Values estimated by a neural network for real and hypothetical materials

ML-r²SCAN predicts that HfZr3Mo8 [R3m, no. 160] has a mean imaginary dielectric constant ε₂ due to interband transitions at wavelengths of 800 to 2500 nm of 39.4.